Surrogate-model predictions for materials that may not exist (not first-principles results)

ML-r2SCAN+rVV10 with HSE06 band edges run on orthorhombic BaSiN2(010) on a trigonal BaMg2As2(0001) substrate finished: VBO (BaSiN2 relative to BaMg2As2) = -0.45 eV
ML-DFT-r2SCAN run on Ag5 Cu1(20-1) surface in C2/m finished: surface energy γ = 1.02 J m-2
ML-HSE06 with spin–orbit coupling run on junction between Cd0.4375Zn0.5625Se and Al0.5625In0.4375As grown on InP(001) (remark: this method failed a lab check) finished: CBO (In0.4375Al0.5625As relative to Zn0.5625Cd0.4375Se) = 0.37 eV
ML-r2SCAN+rVV10 run on monolayer Sb2Te3 on TiTe2 finished: rigid work of separation = 0.26 J m-2
ML-DFT-r2SCAN run on Al1 Hf1 Pt11 Ti7(0001) surface in P-31m finished: E_vac − EF = 4.51 eV
ML-r2SCAN+rVV10 with HSE06 band edges run on rhombohedral Ba3Nb2O8(0001) on a rhombohedral MgCN2(01-12) substrate, coincidence cell 2 finished: VBO (Ba3Nb2O8 relative to MgCN2) = -1.18 eV
ML-r2SCAN+rVV10 run on Au1 Ba2 Ga1 La2 Te6 in Cmcm finished: E_form = -1.52 eV/atom
ML-HSE06 with spin–orbit coupling run on junction between Ga0.1875Al0.8125P and ZnS0.5Se0.3125Te0.1875 grown on Si0.5Ge0.5(001) (remark: this method failed a lab check) finished: CBO (ZnS0.5Se0.3125Te0.1875 relative to Al0.8125Ga0.1875P) = 0.33 eV
ML-DFT-r2SCAN run on Ce1 Ni1 in P6_3/mmc finished: E_form = -0.26 eV/atom
an ML model of a calculation of effective masses (r2SCAN on HSE06's structure, without spin-orbit coupling) run on MgZn3S4 in I-42m finished: average hole effective mass = 1.01 m_0
ML-DFT-r2SCAN run on a-La2O3–Na2O–Al2O3 (35 mol% La2O3, 34 mol% Na2O, 31 mol% Al2O3) (remark: a learned potential made the glass) finished: DC dielectric constant = 14.3
ML-DFT-r2SCAN run on Ni1 Pt3 Sc4 in P2/m finished: plasma energy ħω_p (r2SCAN) = 5.38 eV
ML-DFT-HSE06 run on a-Al2O3–SiO2–Ta2O5 (28.8 mol% Al2O3, 56.1 mol% SiO2, 15.1 mol% Ta2O5) (remark: a learned potential made the glass) finished: estimated Eg (with band tails) = 5.00 eV
ML-r2SCAN+rVV10 run on Ba8 Po7 Se1 in P4_1 finished: modulus of elasticity in shear = 17.0 GPa
ML-DFT-r2SCAN run on a-Si4Se96 (at.%) (remark: a learned potential made the glass) finished: DC dielectric constant = 7.8
ML-r2SCAN+rVV10 run on Ca1 Cs1 Pu1 Se3 in Cmcm finished: estimated band gap = 0.64 eV
ML-r2SCAN+U+rVV10 run on Al1 F1 in P3m1 finished: E_form = -2.18 eV/atom
ML-DFT-r2SCAN run on As1 Ba4 Hf1 S23 Sc7 Zr4 in P2_1 finished: E_form = -2.11 eV/atom
ML-DFT-r2SCAN run on Ga2 Ir2 Ni9 Zn2 in P6_3/mmc finished: E_form = -0.15 eV/atom
ML-DFT-PBEsol run on C2 Hf4 In1 Pd1 in P-6m2 finished: modulus of elasticity in shear = 80 GPa
an ML model of a dielectric-dependent hybrid with spin–orbit coupling run on junction between CaTiO3 and PbGe0.5Ti0.5O3 grown on SrTiO3(001) (remark: this method failed a lab check) finished: CBO (PbTi0.5Ge0.5O3 relative to CaTiO3) = 0.31 eV
ML-DFT-HSE06 run on ordered ZnTe0.5S0.5 in C2/m finished: electronic dielectric constant = 6.40
ML-DFT-r2SCAN run on Au3 Cr1 O22 S8 in P-1 finished: εs = 5.78
ML-DFT-r2SCAN run on Au2 Mg1 O4 in I4_1/a finished: bulk modulus = 129 GPa
ML-HSE06 with spin–orbit coupling run on junction between Cd0.375Hg0.625Te and CdTe grown on Cd0.1875Mg0.8125Te(001) (remark: this method failed a lab check) finished: CBO (CdTe relative to Hg0.625Cd0.375Te) = 0.77 eV
ML-DFT-r2SCAN run on Ca1 Cu3 Mn3 O12 Ru1(02-21) surface in R-3 finished: surface energy γ = 1.42 J m-2
ML-DFT-r2SCAN run on AlPd2In2 in P21/m, (013) surface finished: E_vac − EF = 4.38 eV
ML-DFT-r2SCAN run on Hf1 N4 Sc5(100) surface in C2/m finished: E_vac − EF = 2.76 eV
ML-r2SCAN+rVV10 with HSE06 band edges run on interface between TiN(001) and Pb-terminated tetragonal perovskite-type PbTiO3(100) finished: n-type Schottky barrier height = 0.48 eV
an ML model of a dielectric-dependent hybrid with spin–orbit coupling run on junction between β-Al0.5In0.25Ga1.25O3 and β-Ga1.25Al0.75O3 grown on β-Al0.5In0.5GaO3(−201) (remark: this method failed a lab check) finished: VBO (β-Al0.5In0.25Ga1.25O3 relative to β-Al0.75Ga1.25O3) = 0.19 eV
ML-r2SCAN+rVV10 with HSE06 band edges run on P4/mmm TiAl(001) on P-4m2 InGaAs2(100) [zincblende (110)] (remark: this method failed a lab check) finished: n-type Schottky barrier height = -0.13 eV
ML-DFT-r2SCAN run on Ba2CaS3 in Pm-3m finished: E_form = -2.34 eV/atom